# Properties predicted by machine learning for real and hypothetical materials

compound  symmetry  case  method  result
Al2AgCr  P4/nmm  -  ML-r2SCAN  fraction of incident sunlight absorbed by an opaque specimen 41 %
Ga3Ru2Co  P4/mmm  -  ML-r2SCAN  K 202 GPa
Ir3Zr3Sc  I4132  -  ML-r2SCAN  net magnetization 0.00 μB/atom
Ta2LaO5N  P21  at a temperature of 300 K  ML-r2SCAN  frequency at 90% cumulative lattice thermal conductivity 274 cm^-1
HfMn2S4  P4122  neutral vacancy on the hafnium sublattice, Hf-rich growth conditions  ML-r2SCAN  defect formation energy (no ionic relaxation) 9 eV
HfRuMnGa  Pmmm  -  ML-r2SCAN  real part of the dielectric constant at a wavelength of 633 nm 7
ZnPdIrCu2  P4/nmm  -  ML-r2SCAN  fraction of incident sunlight absorbed by an opaque specimen 33 %
FeP3O9  P-1  at 300 K  ML-r2SCAN+U  tunnelling contribution as a percentage of thermal conductivity 16
VZr4Ge3  P-31m  -  ML-r2SCAN  volume 19 Å^3/atom
SrTiGe3Bi2O9  R3  -  ML-r2SCAN  ZPE 55 meV/atom
Ca2GeS4  Pnma  -  ML-r2SCAN  cohesive energy per atom 4.4 eV atom⁻¹
Ga2Co2LaC  Immm  -  ML-r2SCAN  interband ε2 at 1.5 eV 22